Approximate values: calculated results with some random noise added.

Next is the (B_{Si}–B_{Si}) defect complex in zinc-blende SiGe (ordered arrangement of the alloy atoms) (remark: B_Si–B_Si(-2) can rearrange into a lower defect), where approximate r²SCAN puts the lowest energy found at a separation of 5.55 Å relative to the nearest-neighbor pair (charge state -2) at about -0.26 eV.
For the binding energy (> 0 is attractive) for neutral pair from neutral constituents of the (H_{i}–Na_{Cu}) defect complex in Cu2O (Pn-3m), approximate HSE06 yields about 0.05 eV.
Based on approximate HSE06, the metastable (2-/3-) defect level above the top of the valence band for Ti on Hf's site next to interstitial N in monoclinic HfO2 (P21/c) (remark: Ti_Hf–N_i(-3) can rearrange into a lower defect; Ti_Hf–N_i can rearrange into a lower defect) is estimated at about 3.00 eV.
The short answer is that the approximate r²SCAN+rVV10 with HSE06 band edges valence band offset of SnS2 with respect to Bi2Te2S for a Bi2Te2S/SnS2 van der Waals heterostructure (remark: this method failed a lab check: barrier for holes) is about -1.47 eV.
Turning to a HfSe2/BiClTe van der Waals heterostructure, the approximate r²SCAN+rVV10 with HSE06 band edges conduction band offset of HfSe2 with respect to BiClTe amounts to 0.09 eV.
Using approximate HSE06, we find that the (3+/1+) defect level above the top of the valence band for Si on Y's site next to interstitial O in cubic Y2O3 (Ia-3) (remark: the host may rearrange around Si_Y–O_i(+3)) is about 1.1 eV.
The 3D migration barrier obtained with approximate HSE06 for W_{i} diffusion in zinc-blende GaAs (F-43m, neutral charge state) (remark: At the highest saddle the closed shell isn't the lowest electronic state; If the spin changes on the way, to 2 unpaired electrons, the barrier in r2SCAN in the smaller cell could be as low as 1.54 eV) is 1.5 eV.
Question: For SiH on WSe2 (remark: this method failed a lab check: barrier for holes), what is the valence band offset of WSe2 with respect to SiH in approximate r²SCAN+rVV10 with HSE06 band edges? Answer: about 0.79 eV.
We report the approximate HSE06 (0/1-) defect level above the top of the valence band for the (Mg_{Al}–Ga_{Al}) defect complex in theta-Al2O3 as 0.29 eV.
Checked the approximate PBE0 binding energy (> 0 is attractive) for Mg_{Zr}^{2-} + N_{O}^{2+} -> (Mg_{Zr}-N_{O})^{0} for the (N_{O}–Mg_{Zr}) defect complex in monoclinic ZrO2 (P21/c) and got about 2.09 eV.
The approximate HSE06 + SOC data give the conduction band offset of Ge with respect to Si0.75Ge0.25 for the Si0.75Ge0.25–Ge heterointerface, pseudomorphic on Si0.75Ge0.25(110) as 0.15 eV.
For the 3D migration barrier of Sn_{i} diffusion in zinc-blende BN (F-43m, 2+ charge state), approximate HSE06 yields 7.03 eV.
Q: What is the approximate r²SCAN Q (diffusion) for diffusion of Cu-site Co via Cu vacancies in fcc Cu (Fm-3m)? A: about 2.13 eV.
Approximate r²SCAN with HSE06 band edges puts the electron injection barrier for a VSi2 contact to Si(001), with interfacial Pt (remark: this method failed its lab check) at 0.61 eV.
Density functional theory with approximate PBE0 puts the metastable (2+/1+) defect level above the top of the valence band for the (Ti_{Hf}–N_{O}) defect complex in o-HfO2 (Pca21) at about 2.46 eV.
